Properties predicted by machine learning for possibly hypothetical materials (not calculations):

[ML-r²SCAN] Ba3Hf2MnP6Ir3 (space group R3) (remark: probably metallic, and in good metals electrons carry most of the heat): minimal lattice thermal conductivity (k_min) = 0.63 W m⁻¹ K⁻¹
[ML-r²SCAN] Be4PdRh (space group No. 12) (remark: probably metallic, and in good metals electrons carry most of the heat): minimal lattice thermal conductivity (k_min) = 1.7 W m⁻¹ K⁻¹
[ML-r2SCAN+rVV10] RhSn2Te3 (space group No. 160) (remark: probably metallic, and in good metals electrons carry most of the heat): minimal lattice thermal conductivity (k_min) = 0.41 W m⁻¹ K⁻¹
[ML-r²SCAN] Bi3Ca2Ta3O14 (space group No. 166): minimal lattice thermal conductivity (k_min) = 1.2 W m⁻¹ K⁻¹
[ML-r²SCAN] RhSb3Te6 (space group R-3): minimal lattice thermal conductivity (k_min) = 0.38 W m⁻¹ K⁻¹
[ML-r²SCAN] Y3OsIn3Rh2 (space group No. 189) (remark: probably metallic, and in good metals electrons carry most of the heat): minimal lattice thermal conductivity (k_min) = 0.59 W m⁻¹ K⁻¹
[ML-r²SCAN] Au4Pt2Cu (space group No. 166) (remark: probably metallic, and in good metals electrons carry most of the heat): minimal lattice thermal conductivity (k_min) = 0.55 W m⁻¹ K⁻¹
[ML-r2SCAN+rVV10] La2RhS (space group No. 166) (remark: probably metallic, and in good metals electrons carry most of the heat): minimal lattice thermal conductivity (k_min) = 0.54 W m⁻¹ K⁻¹
[ML-r²SCAN] Tl2PdO3 (space group Immm): minimal lattice thermal conductivity (k_min) = 0.53 W m⁻¹ K⁻¹
[ML-r2SCAN+rVV10] Sr2CaSe3 (space group Immm): minimal lattice thermal conductivity (k_min) = 0.60 W m⁻¹ K⁻¹
[ML-r²SCAN] BaMg10NiAg2 (space group P3m1) (remark: probably metallic, and in good metals electrons carry most of the heat): minimal lattice thermal conductivity (k_min) = 0.63 W m⁻¹ K⁻¹
[ML-r²SCAN] TaReSi (space group No. 189) (remark: probably metallic, and in good metals electrons carry most of the heat): minimal lattice thermal conductivity (k_min) = 1.1 W m⁻¹ K⁻¹